{"compound": "glassy Si0.7Al0.24Li0.06O0.519N0.847", "method": "ML-r2SCAN+rVV10", "remark": "a learned potential made the glass", "elastic modulus [GPa]": 187}
{"compound": "glassy W13N14S73 (at.%)", "method": "ML-r2SCAN", "remark": "a learned potential made the glass; the modulus is about 15% above a fully relaxed glass's", "elastic modulus [GPa]": 19}
{"compound": "glassy Cu55H45 (at.%, density 2.044 g/cm³)", "method": "ML-r2SCAN+rVV10", "remark": "a learned potential made the glass", "elastic modulus [GPa]": 94}
{"compound": "melt-quenched amorphous Fe77Zr4Si19 (at.%)", "method": "ML-r2SCAN", "remark": "a learned potential made the glass; the modulus is about 15% above a fully relaxed glass's", "elastic modulus [GPa]": 152}
{"compound": "glassy (Ta2O5)0.258(PbO)0.277(ZrO2)0.252(TiO2)0.214", "method": "ML-r2SCAN+rVV10", "remark": "a learned potential made the glass", "elastic modulus [GPa]": 79}
{"compound": "melt-quenched amorphous Mo86Ta8Zr6 (at.%)", "method": "ML-r2SCAN", "remark": "a learned potential made the glass; the modulus is about 15% above a fully relaxed glass's", "elastic modulus [GPa]": 153}
{"compound": "glassy (Al2O3)0.648(Nb2O5)0.204(SiO2)0.148", "method": "ML-r2SCAN+rVV10", "remark": "a learned potential made the glass", "elastic modulus [GPa]": 130}
{"compound": "glassy Ge34Sb20Se46 (at.%)", "method": "ML-r2SCAN+rVV10", "remark": "a learned potential made the glass", "elastic modulus [GPa]": 28}
{"compound": "glassy Si0.57Hf0.43O1.455N0.364", "method": "ML-r2SCAN+rVV10", "remark": "a learned potential made the glass", "elastic modulus [GPa]": 114}
{"compound": "glassy Se87O13 (at.%)", "method": "ML-r2SCAN+rVV10", "remark": "a learned potential made the glass", "elastic modulus [GPa]": 13}
{"compound": "glassy (ZnO)0.701(Ga2O3)0.156(Al2O3)0.143", "method": "ML-r2SCAN+rVV10", "remark": "a learned potential made the glass", "elastic modulus [GPa]": 100}
{"compound": "glassy (Ta2O5)0.64(Ga2O3)0.25(Bi2O3)0.11", "method": "ML-r2SCAN+rVV10", "remark": "a learned potential made the glass", "elastic modulus [GPa]": 84}
{"compound": "glassy (SnO2)0.592(Al2O3)0.176(Ga2O3)0.141(In2O3)0.092", "method": "ML-r2SCAN+rVV10", "remark": "a learned potential made the glass", "elastic modulus [GPa]": 133}
{"compound": "glassy (TiO2)0.75(Ta2O5)0.188(Ga2O3)0.063", "method": "ML-r2SCAN+rVV10", "remark": "a learned potential made the glass", "elastic modulus [GPa]": 107}
{"compound": "glassy (SiO2)0.601(P2O5)0.266(Li2O)0.133", "method": "ML-r2SCAN+rVV10", "remark": "a learned potential made the glass", "elastic modulus [GPa]": 55}
{"compound": "amorphous Ti40La25Te21Ga14 oxide", "method": "ML-r2SCAN+rVV10", "remark": "a learned potential made the glass", "elastic modulus [GPa]": 81}
{"compound": "glassy Al7Te14S79 (at.%)", "method": "ML-r2SCAN+rVV10", "remark": "a learned potential made the glass", "elastic modulus [GPa]": 14}
{"compound": "glassy (TiO2)0.386(Ta2O5)0.17(SiO2)0.234(ZrO2)0.211", "method": "ML-r2SCAN+rVV10", "remark": "a learned potential made the glass", "elastic modulus [GPa]": 96}
{"compound": "glassy Hf19P81 (at.%)", "method": "ML-r2SCAN", "remark": "a learned potential made the glass; the modulus is about 15% above a fully relaxed glass's", "elastic modulus [GPa]": 72}
{"compound": "glassy Ge29Sb34Se37 (at.%)", "method": "ML-r2SCAN+rVV10", "remark": "a learned potential made the glass", "elastic modulus [GPa]": 30}
{"compound": "amorphous Si77Al20Li3 oxide", "method": "ML-r2SCAN+rVV10", "remark": "a learned potential made the glass", "elastic modulus [GPa]": 73}
{"compound": "glassy Ge11As19Se20S50 (at.%)", "method": "ML-r2SCAN+rVV10", "remark": "a learned potential made the glass", "elastic modulus [GPa]": 13}
{"compound": "glassy (SnO2)0.71(In2O3)0.181(Al2O3)0.11", "method": "ML-r2SCAN+rVV10", "remark": "a learned potential made the glass", "elastic modulus [GPa]": 128}
{"compound": "glassy (HfO2)0.513(TiO2)0.342(La2O3)0.07(BaO)0.075", "method": "ML-r2SCAN+rVV10", "remark": "a learned potential made the glass", "elastic modulus [GPa]": 114}
{"compound": "glassy (Al2O3)0.527(La2O3)0.259(TiO2)0.214", "method": "ML-r2SCAN+rVV10", "remark": "a learned potential made the glass", "elastic modulus [GPa]": 107}
{"compound": "glassy Sn21Te38Se41 (at.%)", "method": "ML-r2SCAN+rVV10", "remark": "a learned potential made the glass", "elastic modulus [GPa]": 20}
{"compound": "melt-quenched amorphous Fe84B10P6 (at.%)", "method": "ML-r2SCAN", "remark": "a learned potential made the glass; the modulus is about 15% above a fully relaxed glass's", "elastic modulus [GPa]": 154}
{"compound": "glassy Ta74N20H6 (at.%, density 2.348 g/cm³)", "method": "ML-r2SCAN+rVV10", "remark": "a learned potential made the glass", "elastic modulus [GPa]": 221}
{"compound": "glassy Si74C15H11 (density 2.279 g/cm³)", "method": "ML-r2SCAN+rVV10", "remark": "a learned potential made the glass", "elastic modulus [GPa]": 119}
{"compound": "glassy (B2O3)0.83(Al2O3)0.07(La2O3)0.06(P2O5)0.04", "method": "ML-r2SCAN+rVV10", "remark": "a learned potential made the glass", "elastic modulus [GPa]": 41}
{"compound": "glassy (HfO2)0.773(Al2O3)0.105(SiO2)0.122", "method": "ML-r2SCAN+rVV10", "remark": "a learned potential made the glass", "elastic modulus [GPa]": 142}
{"compound": "glassy (GeO2)0.582(Al2O3)0.206(Nb2O5)0.106(Ta2O5)0.106", "method": "ML-r2SCAN+rVV10", "remark": "a learned potential made the glass", "elastic modulus [GPa]": 74}